Machine-learning estimates (not calculations).

We ran ML-r2SCAN meta-GGA on NaFe(CP)3 (R-3) and found that its P-wave velocity VP is 6.6 km/s.

When SrSnF₄ (P4/nmm, No. 129) is calculated with ML-r2SCAN+rVV10, the P-wave velocity VP is 3.6 km/s.

We ran ML-r2SCAN meta-GGA on BaCuSn (P2₁3, No. 198) and found that its P-wave velocity VP is 3.3 km/s.

When La₄AlZn₅ (P4/mmm, No. 123) is calculated with ML-r2SCAN meta-GGA, the P-wave velocity VP is 3.7 km/s.

When Ag5Cl7 (Pccn) is calculated with ML-r2SCAN meta-GGA, the P-wave velocity VP is 3.0 km/s.

We ran ML-r2SCAN meta-GGA on ZrAl₃Fe₆WC₂ (Pmm2, No. 25) and found that its P-wave velocity VP is 6.2 km/s.

We ran ML-r2SCAN+rVV10 on BaLa₄Se₅ (Cmcm, No. 63) and found that its P-wave velocity VP is 4.2 km/s.

We ran ML-r2SCAN meta-GGA on SrIn₂(P₂O₇)₂ (C2/c, No. 15) and found that its P-wave velocity VP is 5.5 km/s.

We ran ML-r2SCAN+rVV10 on Be₂SnSe₄ (Pnma, No. 62) and found that its P-wave velocity VP is 4.1 km/s.

When Mg₄Ca₂Si₅ (P2/m, No. 10) is calculated with ML-r2SCAN meta-GGA, the P-wave velocity VP is 6.8 km/s.

When PdCd (Pm-3m, No. 221) is calculated with ML-r2SCAN meta-GGA, the P-wave velocity VP is 4.0 km/s.

When La4Ni3Al (P4/mnc) is calculated with ML-r2SCAN meta-GGA, the P-wave velocity VP is 3.4 km/s.

We ran ML-r2SCAN meta-GGA on Y₂Mg₄RhB (Amm2, No. 38) and found that its P-wave velocity VP is 5.1 km/s.

We ran ML-r2SCAN+rVV10 on Li2Pd(OH)6 (R-3) and found that its P-wave velocity VP is 5.4 km/s.

When CaGeCuAs₂ (I-4m2, No. 119) is calculated with ML-r2SCAN meta-GGA, the P-wave velocity VP is 3.9 km/s.

We ran ML-r2SCAN meta-GGA on BaLa (Pnma, No. 62) and found that its P-wave velocity VP is 2.3 km/s.

We ran ML-r2SCAN meta-GGA on Ba₃Pd₂₀O₄₀ (Cm, No. 8) and found that its P-wave velocity VP is 5.1 km/s.

When Ba₂Sr₅La₆Al₂Ag₁₈ (P4mm, No. 99) is calculated with ML-r2SCAN meta-GGA, the P-wave velocity VP is 3.2 km/s.

When Cr₄SiSe₈ (F-43m, No. 216) is calculated with ML-r2SCAN+rVV10, the P-wave velocity VP is 4.3 km/s.

When CuCo₂Cl₉ (C2, No. 5) is calculated with ML-r2SCAN+U, the P-wave velocity VP is 3.3 km/s.

We ran ML-r2SCAN meta-GGA on La₆CuGa₂ (P-62m, No. 189) and found that its P-wave velocity VP is 3.0 km/s.

We ran ML-r2SCAN meta-GGA on LaMg₂Pd (Cmcm, No. 63) and found that its P-wave velocity VP is 4.2 km/s.

When Sc₂Cr₃FeB₁₂ (R3m, No. 160) is calculated with ML-r2SCAN meta-GGA, the P-wave velocity VP is 10.1 km/s.

When U2SbN2 (P-3m1) is calculated with ML-r2SCAN meta-GGA, the P-wave velocity VP is 4.1 km/s.

We ran ML-r2SCAN meta-GGA on Zn₅Si₂Al₄ (C2/m, No. 12) and found that its P-wave velocity VP is 5.2 km/s.

We ran ML-r2SCAN meta-GGA on Zr₂Rh₆B (Fm-3m, No. 225) and found that its P-wave velocity VP is 6.1 km/s.

When Sc₆Rh₅Zn (Immm, No. 71) is calculated with ML-r2SCAN meta-GGA, the P-wave velocity VP is 5.4 km/s.

We ran ML-r2SCAN meta-GGA on MgGa₂C₂ (P-3m1, No. 164) and found that its P-wave velocity VP is 7.2 km/s.

When GaSnSe (P-3m1) is calculated with ML-r2SCAN+rVV10, the P-wave velocity VP is 3.2 km/s.

When Mn₂ZrTe₄ (I4mm, No. 107) is calculated with ML-r2SCAN meta-GGA, the P-wave velocity VP is 3.4 km/s.

When MnCoF₄ (P2₁/c, No. 14) is calculated with ML-r2SCAN+U, the P-wave velocity VP is 5.8 km/s.

When Zr3MgAl (Cmcm) is calculated with ML-r2SCAN meta-GGA, the P-wave velocity VP is 5.3 km/s.